Surrogate-model predictions

Calculations on a complex of carbon on the oxygen site and tellurium on the oxygen site (C_{O}–Te_{O}) in quartz (SiO₂) in P3₂21, No. 154 with estimated HSE yield an association energy (C_{O} (q = -2) + Te_{O} (q = 0) → (C_{O}–Te_{O}) (q = -2), positive = bound) of 1.56 eV.
Calculations on a complex of titanium on the yttrium site and zinc on the yttrium site (Ti_{Y}–Zn_{Y}) in C-type Y₂O₃ with surrogate HSE yield an association energy (Ti_{Y} (q = -1) + Zn_{Y} (q = -1) → (Ti_{Y}–Zn_{Y}) (q = -2), positive = bound) of 0.14 eV.
Calculations on Ga on Be's site next to interstitial Ni in wurtzite BeO in P63mc with ML-HSE yield an association energy (Ga_{Be} (q = +1) + Niᵢ (q = 0) → (Ga_{Be}–Niᵢ) (q = +1), positive = bound) of 0.5 eV.
Calculations on a complex of iron on the gallium site and lithium on the gallium site (Fe_{Ga}–Li_{Ga}) in GaAs with estimated HSE yield an association energy (Fe_{Ga} (q = 0) + Li_{Ga} (q = 0) → (Fe_{Ga}–Li_{Ga}) (q = 0), positive = bound) of 0.3 eV.
Calculations on a complex of beryllium on the zirconium site and scandium on the zirconium site (Be_{Zr}–Sc_{Zr}) in monoclinic ZrO₂ in P2₁/c, No. 14 with surrogate HSE yield an association energy (Be_{Zr} (q = +1) + Sc_{Zr} (q = 0) → (Be_{Zr}–Sc_{Zr}) (q = +1), positive = bound) of 1.01 eV.
With ML-HSE, we obtain for Cu on Al's site next to Fe on Al's site in α-Al2O3 in R-3c (remark: shallow levels aren't counted) an ε(3-/2-) − Ev of 5.26 eV.
With surrogate HSE, we obtain for a complex of arsenic on the tungsten site and phosphorus on the selenium site (As_{W}–P_{Se}) in 2H-WSe₂ (remark: shallow levels aren't counted) an ε(-/0) − Ev of 0.76 eV.
Calculations on a complex of a substitutional gallium dopant and a substitutional zinc dopant (Ga_{Ge}–Zn_{Ge}) in Ge with ML-predicted HSE yield an association energy (neutral pair from neutral constituents, positive = bound) of -0.11 eV.